| Crystal | Space group | Case | Theory | Remark | Result |
|---|---|---|---|---|---|
| a-Ag₇₁B₁₈S₁₁ | - | - | ML-r2SCAN+rVV10 | a learned potential made the glass | energy of formation ΔEf 0.10 eV atom⁻¹ |
| a-Pt₂₇Sb₃₂Se₄₁ | - | - | an ML model of a learned potential | - | density (d) 5.37 g/cm3 |
| La₅Al₂Bi intermetallic | #140 | (001) facet | ML-r2SCAN+rVV10 | - | workfunction 3.33 eV |
| Na7LiCa6La2Co2 | Cmmm | - | ML-r2SCAN | - | formation energy per atom 0.05 eV atom⁻¹ |
| potassium sodium beryllium phosphide (K₂Na₂BeP₂) | #12 | temperature: 300 | ML-r2SCAN | - | isotope-pure κph at T = 300 K, averaged over directions (BTE, r2SCAN) 2.06 W/m·K |
| C₅H₉N₂NaO₆(011) surface | #2 | - | ML-r2SCAN | - | E_vac − E_VBM 6.03 eV |
| NbSn₂/ZnSe(001) stack | - | - | ML-r2SCAN | - | interfacial energy 0.72 J/m^2 |
| nickel copper antimonide (Ni₆Cu₅Sb) | #10 | - | ML-PBEsol | - | electrical resistivity at 300 K 6.8 μΩ-cm |